* ZrOsP₂ (space group Pmc2₁), (110) surface plane: ML-RPBE adsorption energy of H by RPBE -0.65 eV
* Ti₆Ga₂N (space group P4/mmm), (001) surface plane: an ML model of the study of adsorption in HSE06 (starting from r2SCAN's structures) adsorption energy of H by HSE06 -1.05 eV
* Sc₃₁Bi₂₉Te (space group Cm), (001) surface plane: ML-r2SCAN meta-GGA adsorption energy of F by r2SCAN -2.00 eV
* CaPbS₂ (space group P4/mmm), (110) surface plane: ML-r2SCAN meta-GGA adsorption energy of O by r2SCAN 1.76 eV
* YbCu₃ (space group Cmcm), (041) surface plane: ML-RPBE adsorption energy of H by RPBE -0.37 eV
* In₃Te₁₈Ir₂Rh₁₀ (space group P4/nmm), (100) surface plane: an ML model of the study of adsorption in HSE06 (starting from r2SCAN's structures) adsorption energy of F by HSE06 0.13 eV
* KLiZrS3 (space group P21/m), (001) surface: an ML model of the study of adsorption in HSE06 (starting from r2SCAN+rVV10's structures) adsorption energy of O by HSE06 1.97 eV
* PtAu₃Ga₈ (space group Pm3̄m), (110) surface plane: ML-RPBE adsorption energy of O by RPBE 0.20 eV